A machine-learned model estimated all of the following values to approximate the stated functional; they are not calculations or measurements. Some random noise has been added.

The ML-estimated HSE06 result for the neutral-interstitial binding energy of silver at an interstitial site held at a vacancy decorated with four N on adjacent substitutional sites in diamond-cubic germanium (Fd-3m) is 2.8 eV.
For interstitial W paired with S-site F (Wᵢ–F_S) in tungstenite (WS₂) (P6₃/mmc), the binding energy for neutral pair from neutral constituents (> 0 is attractive) at the ML-estimated HSE06 level of theory is about 1.30 eV.
The ML-estimated r2SCAN result for the solute segregation energy (energy with the dopant at its preferred interface site less that with it in the semiconductor) of a single lithium interstitial at the interface of Pb on Si(001) (remark: an idealized interface) is -0.9 eV.
Based on ML-estimated HSE06, the binding energy (neutral defects, isolated defects minus complex) for As on Ge's site next to S on Ge's site in zinc-blende SiGe (F-43m, an ordered alloy) is estimated at 0.8 eV.
Evaluating the dopant segregation energy (positive if the dopant prefers the semiconductor interior to every interface site) for selenium occupying one Ge site located at the Ge(111)/Nb3Au2 boundary (remark: an idealized interface) with ML-estimated r2SCAN gives -3.46 eV.
The table lists the ML-estimated HSE06 E$_{bind}$ for neutral pair from neutral constituents (positive means attraction) for the palladium–iron complex (Pd$_{i}$–Fe$_{La}$) in hexagonal lanthana as 2.29 eV.
The ML-estimated r²SCAN+rVV10 prediction for the relaxed work of separation (cost per unit area of detaching the film, with the impurity on the more favourable face) of a layer of Pd(001) on a substrate of tugarinovite-type MoO2(100) with 9.7 atoms of aluminum per square nanometre sandwiched between them (remark: this method has passed no lab check, and failed one on pairs that react) is 2.4 J/m².
Within ML-estimated r²SCAN+rVV10, the work of separation (relaxed separated slabs minus the joined interface, per unit area, with the impurity on its preferred side) for an overlayer of Sn(100) on tugarinovite-type MoO2(-101) with 5.5 atoms of hydrogen per square nanometre at the buried interface (remark: this method has passed no lab check, and failed one on pairs that react) comes to 0.41 J/m².
